* ThHf2O6 (P-31m, #162), T = 300 K: ML-r2SCAN heat-capacity-weighted mean anharmonic linewidth relative to frequency (%) 1.95
* CaZnOSe (P63mc), at 300 K: ML-r2SCAN heat-capacity-weighted mean anharmonic linewidth relative to frequency (%) 1.71
* Cd2TeS (Pbcm), at 300 K: ML-r²SCAN+rVV10 heat-capacity-weighted mean anharmonic linewidth relative to frequency (%) 4.11
* Y4N2Se2Te (C2/m), at 300 K: ML-r2SCAN heat-capacity-weighted mean anharmonic linewidth relative to frequency (%) 1.27